Neural-network predictions for possibly hypothetical materials (not calculations):

Q: What does ML-HSE06 give for C on N's site in AlN (P63mc) (remark: further charges may be stable)?
A: The (0/−1) defect level above the top of the valence band is 1.7 eV.

Task: estimate the ML-r2SCAN, quasi-harmonic to first order result for ordered Hf$_{0.9375}$Ti$_{0.0625}$O$_{2}$ (R3m, no. 160).
Answer: direction-averaged linear expansion coefficient α$_{L}$(300 K) computed with the r2SCAN functional 8 ×10⁻⁶ K⁻¹

Task: estimate the ML-r2SCAN result for amorphous Si85Ru15 oxynitride with 13% N (remark: a learned potential made the glass).
Answer: formation energy -2.5 eV atom⁻¹

Task: estimate the ML-HSE06 on a learned potential's paths result for O diffusion via vacancies in yttrium(III) oxide (Y$_{2}$O$_{3}$) (Ia$\bar{3}$, no. 206) (ion charge: -2, path: the easiest).
Answer: E$_{mig}$ 1.0 eV

Q: What does ML-HSE06 with spin–orbit coupling give for InGaP (In fraction 0.75)/InAlAs (In fraction 0.4375) grown on GaAs(001) (remark: this method failed a lab check)?
A: The E$_{c}$(In$_{0.4375}$Al$_{0.5625}$As) - E$_{c}$(In$_{0.75}$Ga$_{0.25}$P) is 0.3 eV.

Q: What does ML-r2SCAN+rVV10 give for Cu(001)/Fe2P-type Pd$_{2}$Si(0001) (remark: this method failed a lab check)?
A: The work of separation is 3.0 J/m^2.

Task: estimate the ML-HSE06 result for BSc2IrO8 (Cm).
Answer: estimated VBM–CBM gap 1.1 eV

Task: estimate the ML-r2SCAN result for the (10$\bar{1}$) surface plane of Ga$_{2}$GeO$_{5}$ (C2/c, no. 15).
Answer: ionization energy 7.6 eV

Q: What does ML-r2SCAN+rVV10 give for amorphous Sb25Se47Te28 (remark: a learned potential made the glass)?
A: The gravimetric density is 5.4 g/cm^3.

Q: What does ML-r2SCAN+rVV10 give for CuAu(101) on MoC(10−10) (tungsten carbide structure) (remark: this method failed a lab check)?
A: The work of separation is 2.9 J/m^2.

Q: What does ML-HSE06 with spin–orbit coupling give for AlGaSb (Al fraction 0.125)/GaAsSb (Sb fraction 0.8125) grown on In$_{0.625}$Ga$_{0.375}$As(001) (remark: this method failed a lab check)?
A: The E$_{c}$(GaAs$_{0.1875}$Sb$_{0.8125}$) - E$_{c}$(Al$_{0.125}$Ga$_{0.875}$Sb) is -0.2 eV.

Q: What does ML-HSE06 give for Ag$_{2}$MgSnS$_{4}$ (I$\bar{4}$, no. 82)?
A: The estimated VBM–CBM gap is 2.0 eV.

Task: estimate the ML-r2SCAN+rVV10 result for Fm$\bar{3}$m GeTe(100) on a P$\bar{3}$m1 TiTe$_{2}$(0001) substrate (remark: this method failed a lab check).
Answer: work of separation 0.4 J/m^2

Q: What does ML-r2SCAN give for crystalline Hf3Cu on amorphous HfSiO4 (remark: a learned potential made the glass)?
A: The unrelaxed work of adhesion is 3.1 J/m^2.

Task: estimate the ML-r2SCAN result for LiGa$_{2}$Al$_{3}$O$_{8}$ (P2$_{1}$, no. 4).
Answer: effective mass of electrons 0.4 m_e

Task: estimate the ML-r2SCAN+rVV10 result for NaK$_{2}$InBr$_{4}$ (P2/m, no. 10).
Answer: estimated VBM–CBM gap 3.1 eV